Estimates for ideal, clean interfaces

L12 ThRh3(100)/tetragonal TaO2(110) interface by ML-predicted r2SCAN+rVV10 → work of separation (WoS) 2.37 J/m2
orthorhombic PtSi(011)/tetragonal SrMoO4(001) interface by ML-predicted r2SCAN+rVV10 (remark: this method failed a lab check: work of separation) → work of separation (WoS) 0.92 J/m2
Ti(0001)/LaPO4(001) (monazite structure) interface by ML-predicted r2SCAN+rVV10 (remark: this method failed a lab check: a work of adhesion's change between two substrates) → interfacial cleavage energy 1.51 J/m2
full-Heusler Co2MnSn(110)/fcc Cu(111) interface by ML-predicted r2SCAN+rVV10 → work of separation (WoS) 3.22 J/m2